Machine-learning estimates, not calculations

According to ML-predicted HSE06, the Lu_Hf substitutional defect and interstitial C on neighbouring sites in monoclinic HfO2 has an energy lowering upon pairing, Lu_Hf(-1) + C_i(0) → Lu_Hf–C_i(-1) of 0.31 eV. According to estimated HSE06, S on Si's site next to interstitial vanadium (V, which isn't a vacancy) in 4H-SiC (P63mc) (remark: shallow levels aren't counted) has a transition level above valence band (+3/+2) of 0.72 eV.